Estimates for ideal, clean interfaces

TiIr3(100) deposited on SrZnF4(001) by ML-r²SCAN+rVV10 (remark: this method failed a lab check: work of separation) => separation work 1.7 J m⁻²
Pt3Si(11-1) deposited on MgO2H2(0001) by ML-r²SCAN+rVV10 (remark: this method failed a lab check: work of separation) => separation work 0.5 J m⁻²
Ti3AlN(110) deposited on indium fluoride (01-12) by ML-r²SCAN+rVV10 (remark: this method failed a lab check: work of separation) => separation work 3.3 J m⁻²
diamond-type carbon(111) covered by molybdenum(110) by ML-r²SCAN+rVV10 (remark: this method failed its lab check) => ideal work of separation (W_sep) 3 J m⁻²
LaMg3(100) deposited on strontium(0001) by ML-r²SCAN+rVV10 => separation work 1.1 J m⁻²
cesium lead chloride (110) deposited on germanium(110) by ML-r²SCAN+rVV10 => separation work 0.5 J m⁻²
ScNiSb(110) deposited on PbTi3O7(100) by ML-r²SCAN+rVV10 => separation work 1.4 J m⁻²
iridium oxide (101) covered by gallium(010) by ML-r²SCAN+rVV10 (remark: this method has passed no lab check, and failed one on pairs that react) => ideal work of separation (W_sep) 3.2 J m⁻²
PtGeSe(010) deposited on lithium phosphate (101) by ML-r²SCAN+rVV10 => separation work 0.3 J m⁻²
R-3m PtTe(0001) on Im-3m Mo(110) by ML-r²SCAN+rVV10 => separation work 2.3 J m⁻²
erbium antimonide (100) deposited on cadmium tin arsenide (100) by ML-r²SCAN+rVV10 (remark: this method failed a lab check: work of separation) => separation work 0.7 J m⁻²
niobium monoboride (001) deposited on tin selenide (100) (Pnma) by ML-r²SCAN+rVV10 (remark: this method failed a lab check: work of separation) => separation work 1.7 J m⁻²